Estimates, from a fitted model

For each compound: ML-estimated enthalpy of formation from the elements [eV/atom]; ML-estimated melting point [K]; ML-estimated thermal conductivity [W/(m K)]; ML-estimated bulk modulus [GPa]
SV$_2$O$_6$ (C2/m) = -2.06, 1063, 2.94, 46
Ni2N6 = 0.50, 850, 15.2, 78
Zn$_7$Zr$_3$ (P6$_3$/mmc) = -0.39, 1409, 21.3, 110
AlSiNiO4F = -2.87, 1812, 6.0, 150
AsF3 = -2.19, 299, 1.29, 9
Sr$_2$LaPN$_4$ (Pmn2$_1$) = -1.28, 1785, 2.48, 100
NdWO$_3$ = -2.73, 2193, 4.24, 180
In$_{0.55}$Ga$_{0.45}$N = -0.35, 1797, 35.7, 160
Cs$_2$SnO$_3$ = -1.87, 1280, 1.34, 45
PCrRh2 = -0.63, 1681, 6.7, 210
Yb$_2$CaV$_4$O$_{14}$ = -2.98, 1751, 2.94, 110
FeTeBr = -0.44, 935, 2.39, 23
NaAl$_5$Te$_8$ = -0.70, 1107, 1.35, 25
Li$_6$Ga$_4$S$_9$ = -1.26, 1250, 5.5, 45
Sc5Al3 = -0.48, 1631, 7.0, 78
Ca$_7$Ir$_6$O$_{19}$ = -2.01, 1769, 4.15, 180
LiNO₂ = -1.00, 524, 2.54, 26
Ce$_{0.1}$Ho$_{0.9}$N = -1.93, 2752, 4.34, 170
ZnAg$_8$SeO$_8$ = -0.51, 959, 0.80, 78
Rb$_2$CdI$_4$ = -1.32, 690, 0.467, 10
RbNi$_2$B$_3$O$_7$ = -2.19, 1485, 4.32, 69
Na$_{0.98}$Tl$_{0.02}$F = -2.94, 1188, 10.1, 46
Nd2TaAl2 = -0.34, 1496, 7.0, 77
TaSbO5 (Pnma) = -2.32, 1788, 7.6, 150